Please note that all values here are machine-learned estimates of the indicated method's results, not actual calculations or measurements. Some random noise has been added.

The neutral-pair binding energy obtained with ML-predicted HSE06 for Ba on a host lattice site in the first coordination shell of an extra N atom between lattice sites in Ge is about 1.8 eV.
Based on ML-predicted HSE06, the pair binding energy (energy of the isolated neutral defects minus that of the neutral pair) for substitutional Al on the Si site and interstitial Zn on neighbouring sites in Si is estimated at 1.61 eV.
The ML-predicted HSE06 number for the overall binding energy of a vacant site bordered by two Te and one Be in substitutional positions in silicon (remark: all defects neutral) is 7.47 eV.
This section concerns a single Co interstitial bound to a vacancy with two Ga on neighbouring lattice sites in germanium, whose interstitial detachment energy (cost of moving the added interstitial far from the cluster, all species neutral) in ML-predicted HSE06 is 3.4 eV.
Modelling interstitial Zr immediately neighbouring a single Nb interstitial in SiGe, ordered as zinc blende (the real alloy is random) with ML-predicted HSE06, one finds that the binding energy (neutral pair relative to its separate neutral parts, positive if bound) is 1.42 eV.
Question: For germanium containing one Ta atom in an interstitial position attached to a single Mg4V defect (remark: all defects neutral), what is the stepwise interstitial binding energy in ML-predicted HSE06? Answer: 2.6 eV.
This section concerns one Nb atom in an interstitial position added to a dopant-vacancy complex of composition SbV in silicon, whose neutral-interstitial binding energy in ML-predicted HSE06 is 2.86 eV.
The total vacancy-dopant binding energy obtained with ML-predicted HSE06 for a vacancy whose nearest neighbours include one Mg and two Be in germanium (remark: all defects neutral) is 2.9 eV.
Question: For one Ag atom in place of a host Ge atom as a nearest neighbour of the Cd-on-Ge substitution in SiGe (F-43m) (remark: all defects neutral), what is the binding energy in ML-predicted HSE06? Answer: 0.42 eV.
For an extra Ni atom between lattice sites paired with interstitial Ta at nearest-neighbour distance in SiGe, ordered as zinc blende (the real alloy is random), the ML-predicted HSE06 neutral-pair binding energy (positive when the pair is more stable than its separate neutral parts) is 1.19 eV.
